Calculated results with some random noise added

* α-quartz GeO2, yttrium dopant on a germanium site adjacent to an interstitial hydrogen atom: approximate DFT-HSE06 (remark: the host may rearrange around Y_Ge–H_i(-2); at or just beyond a band edge in HSE06) transition level below conduction band (0/-2) 0.39 eV
* rhombohedral perovskite AlLaO3, strontium dopant on a lanthanum site: approximate DFT-HSE06 transition level below conduction band (0/-1) 5.44 eV
* c-In2O3, gallium dopant on an indium site adjacent to a zinc dopant on an indium site: approximate DFT-HSE06 transition level below conduction band (0/-1) 1.84 eV
* monoclinic HfO2 (P21/c), C on O's site next to Ti on Hf's site: approximate DFT-HSE06 transition level below conduction band (+4/+2) 3.75 eV
* diamond (C), substitutional sulfur adjacent to an interstitial hydrogen atom: approximate DFT-HSE06 transition level below conduction band (+1/0) 1.33 eV
* zinc-blende SiGe (F-43m), P on Ge's site next to interstitial F, an ordered alloy: approximate DFT-HSE06 (remark: P_Ge–F_i(+2) can rearrange into a lower defect; at or just beyond a band edge in HSE06) transition level below conduction band (+2/0) 1.4 eV
* low quartz (SiO2), phosphorus dopant on a silicon site adjacent to an oxygen monovacancy: approximate DFT-HSE06 (remark: P_Si–v_O(-3) is lower with its parts further apart; P_Si–v_O(-3) may not be converged; at or just beyond a band edge in HSE06) transition level below conduction band (-1/-3) 0.33 eV
* HfZrO4 (Pc), Ti on Hf's site, an ordered alloy: approximate DFT-HSE06 transition level below conduction band (0/-1) 2.55 eV
* β-Si3N4 (P63/m), C on N's site next to a vacancy of N: approximate DFT-HSE06 (remark: C_N–v_N(-4) may not be converged; at or just beyond a band edge in HSE06) transition level below conduction band (-3/-4) -0.27 eV
* cubic Sc2O3, fluorine dopant on an oxygen site adjacent to an interstitial hydrogen atom: approximate DFT-HSE06 transition level below conduction band (0/-1) -0.21 eV
* B1 MgO, scandium dopant on a magnesium site adjacent to an oxygen monovacancy: approximate DFT-HSE06 transition level below conduction band (+3/+2) 4.46 eV
* tetragonal SnO, gallium dopant on a tin site adjacent to a gallium dopant on a tin site: approximate DFT-HSE06 transition level below conduction band (+2/0) 0.5 eV
* 2H-MoS2 (P6_3/mmc), interstitial hydrogen atom: approximate DFT-HSE06 transition level below conduction band (0/-1) -0.05 eV